Estimates for ideal, clean interfaces

{"compound": "Ta(110)–ZrC(110) interface", "method": "ML-predicted r2SCAN+rVV10", "remark": "this method has passed no lab check, and failed one on pairs that react", "work of separation [J/m²]": 4.87}
{"compound": "orthorhombic AuSn4(001)/monoclinic Sr2Ru3O10(100) junction", "method": "ML-predicted r2SCAN+rVV10", "work of separation [J/m²]": 1.35}
{"compound": "Fm-3m Rh(111) on P-3m1 Nd2O3(01-11)", "method": "ML-predicted r2SCAN+rVV10", "remark": "this method failed a lab check: work of separation", "work of separation [J/m²]": 1.68}
{"compound": "Im-3m Mo(100) on Fd-3m LaRh2(100)", "method": "ML-predicted r2SCAN+rVV10", "work of separation [J/m²]": 4.12}
{"compound": "hexagonal Tb(0001)/tetragonal Ca3BN3(110) junction", "method": "ML-predicted r2SCAN+rVV10", "remark": "this method failed a lab check: work of separation", "work of separation [J/m²]": 1.71}
{"compound": "CuPd(110) on SiC(10−10) (4H structure)", "method": "ML-predicted r2SCAN+rVV10", "remark": "this method failed its lab check", "work of separation [J/m²]": 3.14}
{"compound": "Ni(001)–Zr-terminated CaZrO3(010) interface", "method": "ML-predicted r2SCAN+rVV10", "remark": "this method failed a lab check: a work of adhesion's change between two substrates", "work of separation [J/m²]": 1.85}
{"compound": "cubic SrZrO3(100)/tetragonal InGaAs2(001) [zincblende (100)] junction", "method": "ML-predicted r2SCAN+rVV10", "work of separation [J/m²]": 1.37}
{"compound": "F-43m ScAuSn(110) on P-3m1 HfS2(0001)", "method": "ML-predicted r2SCAN+rVV10", "work of separation [J/m²]": 0.74}
{"compound": "bcc W(111)/CsCl-type YbIn(100) junction", "method": "ML-predicted r2SCAN+rVV10", "work of separation [J/m²]": 3.4}
{"compound": "Fm-3m Ir(100) on Pnma SrTa2O6(001)", "method": "ML-predicted r2SCAN+rVV10", "remark": "this method failed a lab check: work of separation", "work of separation [J/m²]": 1.46}
{"compound": "Fm-3m ThN(100) on P213 CoSi(110)", "method": "ML-predicted r2SCAN+rVV10", "work of separation [J/m²]": 2.34}